Estimates, from a fitted model

For each compound: ML-estimated static dielectric constant; ML-estimated band-gap energy [eV]; ML-estimated enthalpy of formation [eV/at.]
Sr₂CuNi₂O₇ is 11.6, 1.07, -1.7
MgTiTa2O8 is 27.5, 3.70, -3.2
Ca₂MoNiO₆ is 18.6, 1.96, -2.5
Sb0.41Co0.59O2 is 13.4, 1.61, -1.4
Ba4ErB3S10 is 11.3, 3.12, -1.7
Ca₀.₁₂Sr₀.₈₈MnO₃ is 51, 2.23, -2.6
Lu2Ti3GaFe7O18 is 20.8, 1.36, -2.5
Ba₂NiO₆S is 10.8, 3.94, -2.4
Ti₀.₉Hf₀.₁PbO₃ is 118, 3.72, -2.5
Ba2Ca3Ta4O15 is 35.9, 4.09, -3.3
HgHSO₄ is 10.9, 4.44, -1.2
FeIn₂O₄ is 11.6, 1.98, -1.8
ZnSiSb₂ is 14.1, 1.18, -0.06
AgSnN is 16.8, 0.98, 0.25
SrAs₄H₂O₁₂ is 8.5, 4.82, -1.7
ScCoO₃ is 16.4, 1.72, -2.6
SrPtO₃ is 13.5, 1.76, -1.8
LiErTe2 is 17.4, 1.86, -1.4
Sr₃YNb₃O₁₂ is 35.4, 4.20, -3.3
Sr₄Ta₂O₉ is 14.7, 4.77, -3.3
Sc1.8Fe0.2TiO5 is 22.1, 2.79, -3.5
Mg₃BiF₉ is 9.8, 5.98, -3.3
F5K2La is 8.2, 9.31, -3.7
Er₂Ti₂Se₇ is 31.8, 0.27, -1.6